Output of a DFT surrogate (not first-principles results):

[ML-r2SCAN with HSE06 band edges] ScCo/β-Ga₂O₃ (100) (remark: this method failed a lab check): n-type Schottky barrier = -0.01 eV
[ML-r2SCAN with HSE06 band edges] CuAl/O-terminated diamond (110) (remark: this method failed a lab check): n-type Schottky barrier = 3.48 eV
[ML-r2SCAN with HSE06 band edges] ScPt/BAs (001) (remark: this method failed a lab check): n-type Schottky barrier = 1.10 eV
[ML-r2SCAN with HSE06 band edges] Ti₂AlN/Ge (001) (remark: this method failed a lab check): n-type Schottky barrier = 0.47 eV
[ML-r2SCAN with HSE06 band edges] WB₂/InAs (001) (remark: this method failed a lab check): n-type Schottky barrier = -0.46 eV
[ML-r2SCAN with HSE06 band edges] AuCu₃/ZnSe (001) (remark: this method failed a lab check): n-type Schottky barrier = 1.15 eV
[ML-r2SCAN with HSE06 band edges] Gd₅Si₃/SiGe (110) (remark: this method failed a lab check; 4f levels left out): n-type Schottky barrier = 0.57 eV
[ML-r2SCAN with HSE06 band edges] IrO₂/ZnO (101̄0) (remark: this method failed a lab check): n-type Schottky barrier = 0.89 eV